Output of a DFT surrogate for possibly hypothetical materials (not calculations).

We ran ML-r2SCAN on Zn0.62In0.3Sn0.08O1.23 glass (remark: a learned potential made the glass) and found that its static dielectric constant is 14.3.
When Hf0.41La0.31B0.28O1.705 glass is calculated with ML-r2SCAN (remark: a learned potential made the glass), the static dielectric constant is 17.0.
When In0.56Te0.25Ti0.19O1.72 glass is calculated with ML-r2SCAN (remark: a learned potential made the glass), the static dielectric constant is 18.8.
When amorphous S60K29Sb11 oxide is calculated with ML-r2SCAN (remark: a learned potential made the glass), the static dielectric constant is 7.33.
We ran ML-r2SCAN on titanium oxynitride glass (N/(N+O) = 0.49) (remark: a learned potential made the glass) and found that its static dielectric constant is 36.7.
We ran ML-r2SCAN on Ge0.81Ga0.19O1.91 glass (remark: a learned potential made the glass) and found that its static dielectric constant is 6.55.
We ran ML-r2SCAN on silicon calcium boron oxynitride glass (Ca/(Si+Ca+B) = 0.18, B/(Si+Ca+B) = 0.04, N/(N+O) = 0.45) (remark: a learned potential made the glass) and found that its static dielectric constant is 7.7.
We ran ML-r2SCAN on In0.95Ta0.05O1.55 glass (remark: a learned potential made the glass) and found that its static dielectric constant is 16.9.
We ran ML-r2SCAN on silicon calcium oxynitride glass (Ca/(Si+Ca) = 0.38, N/(N+O) = 0.25) (remark: a learned potential made the glass) and found that its static dielectric constant is 9.1.
We ran ML-r2SCAN on silicon aluminum oxynitride glass (Al/(Si+Al) = 0.42, N/(N+O) = 0.22) (remark: a learned potential made the glass) and found that its static dielectric constant is 6.64.
When Te0.74Ti0.18La0.08O1.96 glass is calculated with ML-r2SCAN (remark: a learned potential made the glass), the static dielectric constant is 23.1.
When amorphous Si75Y19Al6 oxynitride with 23% N is calculated with ML-r2SCAN (remark: a learned potential made the glass), the static dielectric constant is 7.8.
We ran ML-r2SCAN on amorphous Si32N38B20O10 at 2.405 g/cm³ (remark: a learned potential made the glass) and found that its static dielectric constant is 7.32.
We ran ML-r2SCAN on Si0.32Se0.44S0.24 glass (remark: a learned potential made the glass) and found that its static dielectric constant is 5.30.
We ran ML-r2SCAN on H-Si-N glass (39 at.% Si and 6 at.% N, balance H, 1.806 g/cm3) (remark: a learned potential made the glass) and found that its static dielectric constant is 7.18.
When Hf0.32Ge0.06As0.36Se0.26 glass is calculated with ML-r2SCAN (remark: a learned potential made the glass), the static dielectric constant is 19.1.
When In0.62Sn0.3Ge0.08O1.69 glass is calculated with ML-r2SCAN (remark: a learned potential made the glass), the static dielectric constant is 15.3.
When Si0.51Y0.39Nb0.1O1.855 glass is calculated with ML-r2SCAN (remark: a learned potential made the glass), the static dielectric constant is 10.6.
We ran ML-r2SCAN on W0.42Zr0.35Ge0.23O2.42 glass (remark: a learned potential made the glass) and found that its static dielectric constant is 11.4.
When Ta0.72Ca0.23Al0.05O2.105 glass is calculated with ML-r2SCAN (remark: a learned potential made the glass), the static dielectric constant is 16.6.
We ran ML-r2SCAN on amorphous As50Mg44Nb6 oxide (remark: a learned potential made the glass) and found that its static dielectric constant is 9.9.
We ran ML-r2SCAN on Ta0.66Ba0.34O1.99 glass (remark: a learned potential made the glass) and found that its static dielectric constant is 15.2.
We ran ML-r2SCAN on Al0.37Lu0.26Si0.21P0.16O1.765 glass (remark: a learned potential made the glass) and found that its static dielectric constant is 7.7.
When amorphous Zr70Ni30 oxide is calculated with ML-r2SCAN (remark: a learned potential made the glass), the static dielectric constant is 21.9.
We ran ML-r2SCAN on Nb0.66Ta0.34O2.5 glass (remark: a learned potential made the glass) and found that its static dielectric constant is 22.4.
When a-(In2O3)0.45(WO3)0.295(Ga2O3)0.101(ZnO)0.155 is calculated with ML-r2SCAN (remark: a learned potential made the glass), the static dielectric constant is 15.8.
We ran ML-r2SCAN on Ti0.7Hf0.3O2 glass (remark: a learned potential made the glass) and found that its static dielectric constant is 26.6.
We ran ML-r2SCAN on amorphous Ge51B49 oxide (remark: a learned potential made the glass) and found that its static dielectric constant is 4.62.
When boron silicon zirconium oxynitride glass (Si/(B+Si+Zr) = 0.29, Zr/(B+Si+Zr) = 0.09, N/(N+O) = 0.28) is calculated with ML-r2SCAN (remark: a learned potential made the glass), the static dielectric constant is 5.31.
When hafnium silicon oxynitride glass (Si/(Hf+Si) = 0.25, N/(N+O) = 0.07) is calculated with ML-r2SCAN (remark: a learned potential made the glass), the static dielectric constant is 14.8.
When Ga0.7Ge0.26P0.04O1.67 glass is calculated with ML-r2SCAN (remark: a learned potential made the glass), the static dielectric constant is 9.9.
When Al0.5Ni0.35H0.15 glass (2.221 g/cm3) is calculated with ML-r2SCAN (remark: a learned potential made the glass), the static dielectric constant is 14.3.